At the ML-r²SCAN+rVV10 level, amorphous lanthanum calcium phosphorus oxide (La₀.₆₃Ca₀.₂₅P₀.₁₂O₁.₄₉₅) (remark: a learned potential made the glass) shows an E_form of -3.49 eV/atom. At the ML-r2SCAN level, the Pt₃Ba/a-HfO₂ interface (remark: a learned potential made the glass) shows a work per unit area to separate the interface without relaxation of 1.78 J/m^2. At the ML-r2SCAN level, Na2Er2B2TeO10 (P21/c) (at 300 K) shows a phonon thermal conductivity of the isotopically pure crystal of 3.4 W/(m·K). At the ML-PBEsol level, ordered Na₀.₅Li₂.₅Co₄Zn₅ (I4/m) shows a predicted band gap Eg of 0.00 eV. According to ML-r2SCAN, amorphous Se87Al13 oxide (remark: a learned potential made the glass) has a predicted bandgap with tail states of 3.13 eV. According to ML-r2SCAN, Rh₈Pt₅Ni₁₁Zn₃Ta₃ (P2/m) has a Drude plasma frequency of 3.01 eV. At the ML-r2SCAN level, the (010) surface of NbMnO₃ (P1̄) (from the bulk band edges) shows an IP of 4.23 eV. At the ML-r2SCAN level, ordered Al₀.₅In₀.₅HSe₂ (Pca2₁) shows a bulk modulus of 13.7 GPa.